ML-r²SCAN gives one carbon and one silicon atom with their lattice sites swapped in InSc<sub>4</sub>SiC<sub>2</sub> (space group No. 187) (charge: 0) a total energy change on exchanging the positions of two nearby atoms of 2.30 eV.
ML-r²SCAN predicts that one scandium and one hafnium atom with their lattice sites swapped in Sc<sub>2</sub>HfN (scandium hafnium nitride) (space group No. 71) (charge: 0) has a total energy change on exchanging the positions of two nearby atoms of 0.51 eV.